Estimates for ideal, clean interfaces

tetragonal barium peroxide (110) with a hexagonal rhenium (10$\bar{1}$1) overlayer
functional: ML-estimated r²SCAN+rVV10
remark: this method failed a lab check: work of separation
interfacial work of separation: 1.62 J/m²

P63/mmc Zr2InN(0001) on I-42d AgGaTe2(103)
functional: ML-estimated r²SCAN+rVV10
remark: this method failed a lab check: work of separation
interfacial work of separation: 2.53 J/m²

rhombohedral cesium oxide (0001) with a cubic strontium oxide (100) overlayer
functional: ML-estimated r²SCAN+rVV10
interfacial work of separation: 0.23 J/m²

AgMg (110)/CoO-terminated PtCoO$_{2}$ (01$\bar{1}$1)
functional: ML-estimated r²SCAN+rVV10
remark: this method has passed no lab check, and failed one on pairs that react
interfacial work of separation: 2.31 J/m²

Pm-3m LaCd(110) on P4/nmm AgLaOS(001)
functional: ML-estimated r²SCAN+rVV10
remark: this method failed a lab check: work of separation
interfacial work of separation: 2.25 J/m²

P63/mmc Zr(0001) on Pm-3m YPt3(100)
functional: ML-estimated r²SCAN+rVV10
interfacial work of separation: 5.71 J/m²

orthorhombic palladium monosilicide (101) with a tetragonal yttrium tetraboride (100) overlayer
functional: ML-estimated r²SCAN+rVV10
interfacial work of separation: 2.49 J/m²

cubic thorium (110) with a cubic copper (111) overlayer
functional: ML-estimated r²SCAN+rVV10
interfacial work of separation: 2.67 J/m²

F-43m NiMnSb(110) on Fm-3m Pt(110)
functional: ML-estimated r²SCAN+rVV10
interfacial work of separation: 3.86 J/m²

cubic ScNi$_{2}$ (111) with an orthorhombic Ru$_{5}$Si$_{3}$ (100) overlayer
functional: ML-estimated r²SCAN+rVV10
interfacial work of separation: 4.6 J/m²

CoAl(110) on KCl(001) (rock salt structure)
functional: ML-estimated r²SCAN+rVV10
remark: this method failed a lab check: a work of adhesion's change between two substrates
interfacial work of separation: 0.35 J/m²

Pnma Pt2Ge3(100) on I4/m Ti5Se4(100)
functional: ML-estimated r²SCAN+rVV10
interfacial work of separation: 1.2 J/m²